Properties predicted by machine learning for known or invented materials (not simulated directly):

| compound | symmetry | case | theory | remark | ionization energy [eV] |
|---|---|---|---|---|---|
| (111)-oriented Ac2FeAlO6 surface | P4/nbm | - | ML-r2SCAN | - | 4.82 |
| CaBiS3 | R-3 | (0001) surface | ML-r2SCAN+rVV10 | - | 6.27 |
| (1-10)-oriented C11H11NO6 surface | P-1 | - | ML-r2SCAN+rVV10 | - | 5.84 |
| (010)-oriented C4H8AgNO2S surface | P2_12_12_1 | - | ML-r2SCAN+rVV10 | - | 5.39 |
| BaInPS | Pmn21 | (122) surface | ML-r2SCAN | - | 4.26 |
| (0001)-oriented CsGeTe3 surface | P-31m | - | ML-r2SCAN | - | 3.88 |
| (20-1)-oriented ZrO2 surface | C2/c | - | ML-r2SCAN+rVV10 | - | 7.44 |
| PbHfIrO6 | P-31c | (2-1-12) surface | ML-r2SCAN | - | 5.63 |
| (110)-oriented AgGaS2 surface | I-42d | - | ML-r2SCAN+rVV10 | - | 6.24 |
| (001)-oriented KNdF4 surface | Pnma | - | ML-r2SCAN | 4f levels left out | 7.39 |
| (0001)-oriented LiAsTeO6 surface | P312 | - | ML-r2SCAN | - | 7.96 |
| (101)-oriented Cs5PtO2Se surface | P4/mmm | - | ML-r2SCAN+rVV10 | - | 1.54 |
| (0001)-oriented ZnAl2Se4 surface | P-3m1 | - | ML-r2SCAN+rVV10 | - | 4.76 |
| (0001)-oriented Cd4P2O9 surface | P-3c1 | - | ML-r2SCAN | - | 5.50 |
| GeV4O12 | C2 | (100) surface | ML-r2SCAN+rVV10 | - | 8.82 |
| (001)-oriented Ba2ErO3Cl surface | P4/nmm | - | ML-r2SCAN | 4f levels left out | 5.88 |